# Neural-network predictions

We ran an ML model of the study of adsorption in HSE06+D4 (starting from r2SCAN's structures) on a (100)-oriented orthorhombic Au5Co21Ir7Ni15 surface (Pmm2) and found that its Cl adsorption energy (HSE06+D4) is -1.14 eV.
When the NiSi2(111)/monolayer PtSe2 junction is calculated with ML-r2SCAN+rVV10 with HSE06 band edges (remark: this method failed a lab check), the n-type SBH is 0.81 eV.